Compound & Functional & Remark & Electron barrier [eV] \\
\hline
Ti$_{0.7}$Zr$_{0.3}$O$_{1.71}$N$_{0.19}$/4H-SiC gate stack & ML-r²SCAN with hybrid band edges & a learned potential made the glass; this method failed a lab check & -0.54 \\
Si$_{0.8}$La$_{0.2}$O$_{1.16}$Pr$_{0.5}$/Si gate stack & ML-r²SCAN with hybrid band edges & a learned potential made the glass; this method failed a lab check; 4f levels left out & 1.94 \\
Si$_{0.7}$Hf$_{0.3}$O$_{2}$/InSb gate stack & ML-r²SCAN with hybrid band edges & a learned potential made the glass; this method failed a lab check & 4.47 \\
Al$_{0.7}$Si$_{0.3}$N$_{1.1}$/4H-SiC gate stack & ML-r²SCAN with hybrid band edges & a learned potential made the glass; this method failed a lab check & 0.71 \\
Ga$_{2}$Zr$_{2}$O$_{7}$/GaAs gate stack & ML-r²SCAN with hybrid band edges & a learned potential made the glass; this method failed a lab check & 1.23 \\
amorphous Ga0.8Sr0.2O1.4 on AlGaAs2 & ML-r²SCAN with hybrid band edges & a learned potential made the glass; this method failed a lab check & -0.35 \\
Zr$_{0.9}$Sn$_{0.1}$O$_{2}$/Si gate stack & ML-r²SCAN with hybrid band edges & a learned potential made the glass; this method failed a lab check & 1.00 \\
AlO$_{1.09}$N$_{0.27}$/4H-SiC gate stack & ML-r²SCAN with hybrid band edges & a learned potential made the glass; this method failed a lab check & 0.67 \\
amorphous Ta0.9Y0.1O2.4 on 4H-SiC & ML-r²SCAN with hybrid band edges & a learned potential made the glass; this method failed a lab check & 0.34 \\
HfS$_{1.22}$N$_{0.52}$/WS$_{2}$ monolayer gate stack & ML-r²SCAN with hybrid band edges & a learned potential made the glass; this method failed a lab check & 0.93 \\
amorphous Ge0.7Si0.3O2 on InAlAs2 & ML-r²SCAN with hybrid band edges & a learned potential made the glass; this method failed a lab check & 1.33 \\
Sc$_{0.6}$Si$_{0.4}$O$_{1.7}$/Si gate stack & ML-r²SCAN with hybrid band edges & a learned potential made the glass; this method failed a lab check & 1.99 \\
P$_{0.9}$Ta$_{0.1}$O$_{1.37}$N$_{0.15}$/WSe$_{2}$ monolayer gate stack & ML-r²SCAN with hybrid band edges & a learned potential made the glass; this method failed a lab check & 1.67 \\
amorphous N2O3 on GaP & ML-r²SCAN with hybrid band edges & a learned potential made the glass; this method failed a lab check & 1.88 \\
Be$_{0.9}$Hf$_{0.1}$O$_{1.1}$/GaN gate stack & ML-r²SCAN with hybrid band edges & a learned potential made the glass; this method failed a lab check & 2.84 \\
La$_{2}$O$_{3}$/Si gate stack & ML-r²SCAN with hybrid band edges, after melting in r²SCAN & this method failed a lab check & 1.75 \\